ML-r2SCAN predicts that TcMgBaGe2 in I-4m2, #119 has a sunlight absorbed by an opaque piece of 53.0 %.

ML-r2SCAN gives Mg4Zr5Ga5 in C2/c a sunlight absorbed by an opaque piece of 44.8 %.

ML-r2SCAN gives Ti2Ag4La in Cmmm, #65 a sunlight absorbed by an opaque piece of 38.1 %.

ML-r2SCAN predicts that Ca3In in Pnma, #62 has a sunlight absorbed by an opaque piece of 39.8 %.

ML-r2SCAN predicts that Sr2LaSi4 in Immm, #71 has a sunlight absorbed by an opaque piece of 53.3 %.

ML-r2SCAN+rVV10 gives Bi2Sn2Sr in P21/m, #11 a sunlight absorbed by an opaque piece of 32.7 %.

ML-r2SCAN predicts that RhSi6Au in P4/mmm, #123 has a sunlight absorbed by an opaque piece of 41.8 %.

ML-r2SCAN predicts that Au5AgFe2In2 in C2/m, #12 has a sunlight absorbed by an opaque piece of 29.4 %.

ML-r2SCAN predicts that Y2AgZn2 in C2/m has a sunlight absorbed by an opaque piece of 36.6 %.

ML-r2SCAN predicts that IrTh4Mo in F-43m, #216 has a sunlight absorbed by an opaque piece of 32.4 %.

ML-r2SCAN+rVV10 gives MnCuSe2 in P-4m2, #115 a sunlight absorbed by an opaque piece of 60.8 %.

ML-r2SCAN predicts that In3ZnCo2Sc3 in P-62m, #189 has a sunlight absorbed by an opaque piece of 42.8 %.

ML-r2SCAN gives Pd3Ga2Tl3Ca6 in Cmcm, #63 a sunlight absorbed by an opaque piece of 36.9 %.

ML-r2SCAN gives Pd6LaCa in P-6m2, #187 a sunlight absorbed by an opaque piece of 49.9 %.

ML-r2SCAN predicts that FeHoSb in Pnma, #62 has a sunlight absorbed by an opaque piece of 52.4 %.

ML-r2SCAN predicts that Mo6Ti18N23 in Pmmm, #47 has a sunlight absorbed by an opaque piece of 31.0 %.